Estimates for ideal, clean interfaces

At the ML-r2SCAN+rVV10 level, a film of P63/mmc InGaO3(11-20) on I-42d AgGaS2(101) shows an ideal work of separation (W_sep) of 1.14 J/m².

According to ML-r2SCAN+rVV10, a film of I-4 Cu2ZnGeTe4(001) on I4/mmm Ba3In2O6(001) has an ideal work of separation (W_sep) of 0.97 J/m².

According to ML-r2SCAN+rVV10, a film of I-42d AgAlTe2(101) on F-43m InSb(110) has an ideal work of separation (W_sep) of 0.53 J/m².

At the ML-r2SCAN+rVV10 level, a film of Pnnm CuSe2(101) on Pm-3m TmTl(110) shows an ideal work of separation (W_sep) of 2.21 J/m².

At the ML-r2SCAN+rVV10 level, a film of P63/mmc Ti(10-11) on Fd-3m Ge(111) (remark: this method failed a lab check: work of separation) shows an ideal work of separation (W_sep) of 2.95 J/m².

According to ML-r2SCAN+rVV10, a film of F-43m HoNiSb(110) on F-43m CuI(110) has an ideal work of separation (W_sep) of 1.38 J/m².

According to ML-r2SCAN+rVV10, a film of R-3m Y2C(10-14) on P63/mmc Tc(10-10) has an ideal work of separation (W_sep) of 3 J/m².

At the ML-r2SCAN+rVV10 level, a film of Pm-3m HfIr3(100) on P21/c XeF4(10-2) (remark: this method failed a lab check: work of separation) shows an ideal work of separation (W_sep) of 5.22 J/m².

At the ML-r2SCAN+rVV10 level, a film of P63/mcm Sc5Ge3(0001) on P63/mcm Hf5Si3(0001) shows an ideal work of separation (W_sep) of 3.87 J/m².

According to ML-r2SCAN+rVV10, a film of R3c Ag3AsSe3(11-20) on I4/mmm Sr4As2O(110) has an ideal work of separation (W_sep) of 1.41 J/m².

At the ML-r2SCAN+rVV10 level, a film of Pm-3m YPt3(111) on Pm-3m PrB6(111) shows an ideal work of separation (W_sep) of 3.47 J/m².

According to ML-r2SCAN+rVV10, a film of Fdd2 Au2O3(010) on Fm-3m PbSe(110) has an ideal work of separation (W_sep) of 1.42 J/m².